Within ML-r²SCAN, S3 Y2 (P21/m) (remark: without LO-TO splitting) is found to have a highest phonon wavenumber at q = 0 (without LO–TO splitting) of 345 cm^-1.
Ni1 S8 Sc4 Zn1 (Pm) was studied in ML-r²SCAN (remark: without LO-TO splitting), where its highest phonon wavenumber at q = 0 (without LO–TO splitting) equals 376 cm^-1.